Surrogate-model predictions

W(110) on TaC(110) (rock salt structure) by ML-predicted r2SCAN+rVV10 (remark: this method has passed no lab check, and failed one on pairs that react) → work of separation 5.45 J/m²
NbP(001) on top of SrMg₂Sb₂(0001) by ML-predicted r2SCAN+rVV10 (remark: this method failed a lab check: work of separation) → work of separation 1.92 J/m²
hexagonal Co(0001) on top of NbB₂(0001) by ML-predicted r2SCAN+rVV10 → work of separation 5.31 J/m²
Zr₃Te(110) on top of ScAs(100) by ML-predicted r2SCAN+rVV10 → work of separation 2.35 J/m²
Zn₂SnO₄(100) [spinel (110)] on top of AlSb(110) by ML-predicted r2SCAN+rVV10 → work of separation 1.72 J/m²
I4/mcm Ta2B(001) on Fd-3m Co3O4(100) by ML-predicted r2SCAN+rVV10 (remark: this method failed a lab check: work of separation) → work of separation 5.57 J/m²
Ta₃B₂(100) on top of V₃S(110) by ML-predicted r2SCAN+rVV10 → work of separation 4.75 J/m²
MoSi₂(001) on top of Ba₂ZnN₂(101) by ML-predicted r2SCAN+rVV10 (remark: this method failed a lab check: work of separation) → work of separation 0.67 J/m²
Pm-3m LuMg(111) on P63mc AlN(0001)A by ML-predicted r2SCAN+rVV10 (remark: this method failed a lab check: work of separation) → work of separation 3.83 J/m²
Cmcm SrSn(010) on Fm-3m Al(100) by ML-predicted r2SCAN+rVV10 → work of separation 0.97 J/m²
NaErS₂(10-14) on top of NdS₂(010) by ML-predicted r2SCAN+rVV10 → work of separation 0.73 J/m²
TiSi(210) on top of K₂UO₄(001) by ML-predicted r2SCAN+rVV10 (remark: this method failed a lab check: work of separation) → work of separation 0.8 J/m²
P213 PtAl(100) on Fm-3m KI(100) by ML-predicted r2SCAN+rVV10 (remark: this method failed a lab check: work of separation) → work of separation 0.61 J/m²
Ga(010)/Al-ended Ta₂AlC(0001) (211 MAX structure) interface by ML-predicted r2SCAN+rVV10 (remark: this method has passed no lab check, and failed one on pairs that react) → work of separation 2.36 J/m²
cubic C(111) on top of Ca₂Sn(100) by ML-predicted r2SCAN+rVV10 → work of separation 1.88 J/m²
ZnAl₂O₄(111) on top of ScAlN₂(100) [wurtzite (11-20)] by ML-predicted r2SCAN+rVV10 → work of separation 3.15 J/m²
I4/mcm Co2B(101) on I4/mmm Pt2Si(100) by ML-predicted r2SCAN+rVV10 → work of separation 3.82 J/m²
Immm Ti3B4(001) on P4/mbm Ta3B2(110) by ML-predicted r2SCAN+rVV10 → work of separation 4.35 J/m²
SrHg(100) on top of ThTe(110) by ML-predicted r2SCAN+rVV10 → work of separation 1.29 J/m²
Ta(110)/Mg-ended KMgF₃(001) (cubic perovskite structure) interface by ML-predicted r2SCAN+rVV10 (remark: this method failed a lab check: a work of adhesion's change between two substrates) → work of separation 0.61 J/m²
P-3m1 La2O2Se(01-11) on I4/mmm Th2N2Te(102) by ML-predicted r2SCAN+rVV10 → work of separation 0.78 J/m²
Fd-3m La2Zr2O7(110) on Fddd Sc2Se3(001) by ML-predicted r2SCAN+rVV10 → work of separation 0.73 J/m²
P-6m2 MoC(10-10) on Pnna GeAsSe(001) by ML-predicted r2SCAN+rVV10 (remark: this method failed a lab check: work of separation) → work of separation 0.69 J/m²
P-3m1 Ag2F(01-11) on P42/mnm ZnF2(100) by ML-predicted r2SCAN+rVV10 (remark: this method failed a lab check: work of separation) → work of separation 0.6 J/m²
Pm-3m ScPd3(100) on R-3m CuAlO2(01-12) by ML-predicted r2SCAN+rVV10 (remark: this method failed a lab check: work of separation) → work of separation 1.69 J/m²
WN(0001) on top of MnTe(10-12) by ML-predicted r2SCAN+rVV10 (remark: this method failed a lab check: work of separation) → work of separation 2.3 J/m²
P4/mmm CoPt(101) on P42/mnm SnO2(110) by ML-predicted r2SCAN+rVV10 (remark: this method failed a lab check: work of separation) → work of separation 1.09 J/m²
Nd₂S₃(101) on top of SrHBr(001) by ML-predicted r2SCAN+rVV10 → work of separation 0.33 J/m²
Co₂FeAl(100) on top of MgB₂(10-11) by ML-predicted r2SCAN+rVV10 → work of separation 4.2 J/m²
CuS₂(100) on top of TbAs(100) by ML-predicted r2SCAN+rVV10 → work of separation 1.1 J/m²
R-3m KTbS2(10-14) on I-42d AgGaTe2(110) by ML-predicted r2SCAN+rVV10 → work of separation 0.44 J/m²
AgAlS₂(101) on top of CaWO₄(001) by ML-predicted r2SCAN+rVV10 → work of separation 0.57 J/m²